Estimates for ideal, clean interfaces

We ran estimated r2SCAN+rVV10 on PdF₄ (100) with an Ir (111) overlayer (remark: this method failed a lab check: work of separation) and found that its ideal work of separation (W_sep) is 3.2 J/m2. When BaNbO₃ (100) with a Ti₃AlN (111) overlayer is calculated with estimated r2SCAN+rVV10, the ideal work of separation (W_sep) is 2.8 J/m2. When Ir₃Si (101) with a TaC (100) overlayer is calculated with estimated r2SCAN+rVV10, the ideal work of separation (W_sep) is 3.4 J/m2. We ran estimated r2SCAN+rVV10 on P63/mmc Ti2AlN(0001) on Pm-3n W(110) and found that its ideal work of separation (W_sep) is 5.3 J/m2. When RuO₂ (110) covered by Li (110) is calculated with estimated r2SCAN+rVV10 (remark: this method has passed no lab check, and failed one on pairs that react), the separation work is 3.5 J/m2. When BaCu₂O₂ (100) with a Fe₃Si (110) overlayer is calculated with estimated r2SCAN+rVV10 (remark: this method failed a lab check: work of separation), the ideal work of separation (W_sep) is 1.6 J/m2. We ran estimated r2SCAN+rVV10 on Fm-3m La(100) on P4/mmm Sr2Nb5O9(001) and found that its ideal work of separation (W_sep) is 2 J/m2. We ran estimated r2SCAN+rVV10 on CdF₂ (111) with a SrSn (001) overlayer (remark: this method failed a lab check: work of separation) and found that its ideal work of separation (W_sep) is 1.3 J/m2. When OsB₂ (210) covered by CuPd (110) is calculated with estimated r2SCAN+rVV10 (remark: this method has passed no lab check, and failed one on pairs that react), the separation work is 3.3 J/m2. When NbO (110) covered by Cu (001) is calculated with estimated r2SCAN+rVV10 (remark: this method has passed no lab check, and failed one on pairs that react), the separation work is 2.6 J/m2. We ran estimated r2SCAN+rVV10 on YAlO₃ (100) with a Ca₂Ta₂O₇ (110) overlayer and found that its ideal work of separation (W_sep) is 1.3 J/m2. When P4/mbm Hf3Si2(100) on P6/mmm CoSn(20-21) is calculated with estimated r2SCAN+rVV10, the ideal work of separation (W_sep) is 3.2 J/m2.